Approximate values from a learned model for real and hypothetical materials (not calculations).

Calculations on bilayer FeO(OH) with ML-r2SCAN+rVV10 (remark: this method failed a lab check) yield an energy per unit area required to separate the layers of 0.912 J m⁻².

With ML-r2SCAN+rVV10, we obtain for amorphous In68Sn25Ta7 oxide (remark: a learned potential made the glass) a density ρ of 6.94 g/cm³.

Calculations on a hexagonal Ta₅N₆(0001)/orthorhombic Sr₂Si(001) junction with ML-r2SCAN+rVV10 (remark: this method failed a lab check) yield a work per unit area to separate the interface into two free surfaces of 2.06 J m⁻².

With ML-r²SCAN, we obtain for Sr3Ca3Ga2Ge2O13 in P-1 an electron effective mass m* of 0.44 m_0.